Estimates for ideal, clean interfaces

crystal	method	remark	work of separation [J/m²]
Pd-terminated PdCoO2(0001)–Mg(0001) interface	ML-r2SCAN+rVV10	this method has passed no lab check, and failed one on pairs that react	3.84
fcc Au(100) with a hexagonal TiB2(10-11) overlayer	ML-r2SCAN+rVV10	-	2.88
tetragonal Cu2HgGeS4(001) with a C15 LuIr2(100) overlayer	ML-r2SCAN+rVV10	this method failed a lab check: work of separation	2.69
bcc V(111) with an orthorhombic ScGe(001) overlayer	ML-r2SCAN+rVV10	-	3.5
FeB-type ZrGe(010) with a hexagonal ScB2(11-20) overlayer	ML-r2SCAN+rVV10	-	3.82
SiC(110) [F-43m] with a trigonal SrMg2As2(0001) overlayer	ML-r2SCAN+rVV10	-	1.19
Fm-3m ErAs(100) on P63mc MoN(10-10)	ML-r2SCAN+rVV10	-	2.1
ZnGa2O4(001)–NiAl(110) interface	ML-r2SCAN+rVV10	this method failed a lab check: a work of adhesion's change between two substrates	1.23
cubic Ca3SnO(100) with a body-centered tetragonal In(110) overlayer	ML-r2SCAN+rVV10	this method failed a lab check: work of separation	1.23
tetragonal CdSnAs2(110) with a half-Heusler LiAlGe(110) overlayer	ML-r2SCAN+rVV10	-	1.66
hexagonal Ru(10-10) with a cubic BaNbO3(100) overlayer	ML-r2SCAN+rVV10	-	3.12
tetragonal NiF2(110) with an orthorhombic SrBi2Ta2O9(110) overlayer	ML-r2SCAN+rVV10	-	0.89
I-4 Ni3P(100) on P63/mcm Ti5Si3(10-10)	ML-r2SCAN+rVV10	-	4.67
orthorhombic Ag2SO4(111) with a hcp Os(0001) overlayer	ML-r2SCAN+rVV10	this method failed a lab check: work of separation	1.52
tetragonal Ti5Te4(110) with a trigonal Ta2C(01-11) overlayer	ML-r2SCAN+rVV10	-	1.73
Im-3m Cs(110) on Pm-3n Mo3Ga(110)	ML-r2SCAN+rVV10	-	1.1